# Values estimated by a neural network for materials that may not exist (not first-principles results)

1. Mo(110) coating on MgSiN2(100) (β-NaFeO2 type): ML-r2SCAN+rVV10 (remark: this method failed a lab check) work of interfacial separation per unit area 2.71 J/m2
2. ThPd3(100) surface (Pm-3m): ML-r2SCAN work function Φ 4.08 eV
3. Ni3GeO5 (P21), (10-1) surface: ML-r2SCAN IP 5.27 eV
4. KSbP2Se6 (P2_1), missing Se atom (V_{Se}): ML-r2SCAN+rVV10 with HSE06 band edges (remark: further charges may be stable) (1-/0) CTL above the VBM 1.86 eV
5. AgCu2PSe4 (I-42m), O substitutional on Se (O_{Se}), defect formation energy minimized over growth conditions: ML-r2SCAN with HSE06 band edges (remark: further charges may be stable) E_form (E_F at midgap) 0.96 eV
6. La2IrPd (Amm2), (001) surface: ML-RPBE hydrogen adsorption energy calculated with the RPBE functional -0.56 eV
7. Nb3Ge(221) surface (Pm-3n): ML-r2SCAN specific surface energy 2.09 J/m2
8. CoBe4 (I4/m), neutral Co vacancy, Co-rich: ML-r2SCAN ΔE_f 2.06 eV
9. AlAs0.6875Sb0.3125/Hg0.125Cd0.875S on InP(001): ML-HSE06+SOC (remark: this method failed a lab check) conduction band offset (second layer relative to the first layer) -1.00 eV
10. amorphous SiO2/HfO2 with an oxide layer of 50% Ba and 50% Zr, at 10.9×10¹⁴ cations/cm²: ML-r2SCAN (remark: a learned potential made the glass; this method failed a lab check; the HfO2 is largely crystalline) V_t shift -0.860 V
11. YScS3 (Cmcm): ML-PBEsol incompressibility 88 GPa
12. Ba3CaGe2S8 (P-3m1): ML-r2SCAN estimated E_g 2.72 eV
13. Fm-3m SrF2(111) on Pbca HfO2(010): ML-r2SCAN+rVV10 (remark: this method failed a lab check) interface separation energy 1.41 J/m2
14. Zr3Ti2Ga3 (P63/mcm), Ti and Zr on each other's sites, charge: 0: ML-r2SCAN formation energy of a pair of neighbouring anti-site defects 0.55 eV
15. amorphous 73.9La2O3-15.7SiO2-10.4ZrO2 (mol%): ML-r2SCAN (remark: a learned potential made the glass) static k value 24.9
16. Ag2Ti4O9 (C2/m), Al substitutional on Ti (Al_{Ti}): ML-r2SCAN with HSE06 band edges (remark: further charges may be stable) (1-/0) CTL above the VBM 0.77 eV